Estimates, from a fitted model

Columns: ML-estimated fundamental gap [eV]; ML-estimated bulk modulus K [GPa]; ML-estimated Young's modulus [GPa]
Lu3TeInO9 | 4.19 175 199
Ba2FeS3 | 1.12 46.0 59
Cs3Rb2Nb5W3O24 | 3.40 84 117
As0.9Au0.1Cl3 | 2.90 7.9 11.6
Zr0.28Ti0.72O2 | 3.44 174 220
As0.69O2Sb2.31 | 1.57 49.0 63
Cs3CdH5 | 3.95 10.1 19.7
CuGa0.9In0.1Se2 | 1.59 65 75
Ag1.94Cu0.06SiS3 | 2.64 57 43.6
K0.95Na0.05CdCO3F (space group P-6m2) | 5.24 62 61
PbAsO2I | 2.69 40.0 48.6
SPb2O | 1.13 35.3 53
Mg(BiF3)2 | 4.02 59 66
ZnBiClO2 | 3.17 51 63
FeBr2O4 | 2.23 25.8 38.5
BaCr0.76Al0.24O2 | 1.62 106 130
TbBP2O8 | 8.07 101 130
Ga2PN | 2.08 127 188
Ag2FeSe4Sn (space group I-42m) | 1.03 48.5 40.5
As0.2P0.8 | 0.28 29.9 57
AsPPd0.95Au0.05 | 0.57 113 140
CuIn0.87Ga0.13Se2 | 1.07 57 61
V2Ag7AsS2O15 | 2.28 66 49.1
ONi(CN)4 | 4.11 26.8 22.8
CdBr0.6I1.4 | 3.53 18.3 23.0
Cs4Li3Bi9S17 | 1.09 30.7 41.2
BaTa2Nb0.06V1.94O11 | 2.38 68 101
Ba0.24Sr0.76TiO3 | 3.34 154 236
As1.9P0.1Se3 | 1.91 18.9 31.4
YMgAgS3 | 2.74 63 75
CsInSe3 | 2.04 16.7 23.6
HoFe0.68Cr0.32O3 (space group Pnma) | 1.91 184 220